Machine-learning estimates, not calculations

| Compound | Theory | Remark | Work of separation [J/m²] |
|---|---|---|---|
| rhombohedral Ga2O3(10-11)/rhombohedral RbSmO2(10-14) stack | ML-r²SCAN+rVV10 | - | 1.35 |
| orthorhombic Ir2Si(001)/cubic Ar(100) stack | ML-r²SCAN+rVV10 | this method failed a lab check: work of separation | 0.22 |
| cubic MgAl2O4(111)/orthorhombic BiTaO4(010) stack | ML-r²SCAN+rVV10 | - | 2.5 |
| cubic Mo3Si(111)/rhombohedral BaSiF6(11-20) stack | ML-r²SCAN+rVV10 | this method failed a lab check: work of separation | 0.55 |
| Ce(111) on NiSi2(110) (fluorite structure) | ML-r²SCAN+rVV10 | this method has passed no lab check, and failed one on pairs that react | 3.02 |
| cubic Mo3Ga(111)/hexagonal PbI2(0001) stack | ML-r²SCAN+rVV10 | this method failed a lab check: work of separation | 1.03 |
| cubic PdCu3(111)/orthorhombic BaI2(001) stack | ML-r²SCAN+rVV10 | this method failed a lab check: work of separation | 0.78 |
| tetragonal NbPd3(001)/cubic YZn(100) stack | ML-r²SCAN+rVV10 | - | 3.49 |